Machine-learning estimates, not calculations

copper indium sulfide (101) [I-42d] on zinc metasilicate (110) [C2/c] | estimated r2SCAN+rVV10 | W<sub>sep</sub> 0.77 J/m2
R-3m RbYS2(10-11) on I4/mcm TlInSe2(110) | estimated r2SCAN+rVV10 | W<sub>sep</sub> 0.46 J/m2
YPt<sub>3</sub>(111) [Pm-3m] on Pt<sub>2</sub>B(10-10) [P6<sub>3</sub>/mmc] | estimated r2SCAN+rVV10 | W<sub>sep</sub> 3.67 J/m2
tantalum hemicarbide (01-11) [P-3m1] on RbHoSe<sub>2</sub>(11-20) [R-3m] | estimated r2SCAN+rVV10 (remark: this method failed a lab check: work of separation) | W<sub>sep</sub> 1.39 J/m2
P4/mmm NbIr(100) on Cmc21 Sr2Nb2O7(010) | estimated r2SCAN+rVV10 (remark: this method failed a lab check: work of separation) | W<sub>sep</sub> 2.74 J/m2
Pt<sub>5</sub>Se<sub>4</sub>(001) [P2<sub>1</sub>/c] on nickel carbide (10-14) [R-3c] | estimated r2SCAN+rVV10 | W<sub>sep</sub> 2.84 J/m2
nickel diantimonide (010) [Pnnm] on Nb<sub>3</sub>Au(110) [Pm-3n] | estimated r2SCAN+rVV10 | W<sub>sep</sub> 2.9 J/m2
Co<sub>2</sub>AlSi<sub>2</sub>(01-11) [P-3m1] on PtIn<sub>2</sub>(110) [Fm-3m] | estimated r2SCAN+rVV10 | W<sub>sep</sub> 2.06 J/m2
HfRu(110) [Pm-3m] on gallium phosphide (110) [F-43m] | estimated r2SCAN+rVV10 (remark: this method failed a lab check: work of separation) | W<sub>sep</sub> 2.77 J/m2
CoSn(20-21) [P6/mmm] on Ni<sub>3</sub>Ge(100) [Pm-3m] | estimated r2SCAN+rVV10 | W<sub>sep</sub> 4.09 J/m2
rhenium(0001)/tantalum(V) nitride (110) (pseudobrookite type) | estimated r2SCAN+rVV10 (remark: this method failed its lab check) | W<sub>sep</sub> 2.75 J/m2
rubidium fluoride (100) [Fm-3m] on strontium fluoride (110) [Fm-3m] | estimated r2SCAN+rVV10 | W<sub>sep</sub> 0.69 J/m2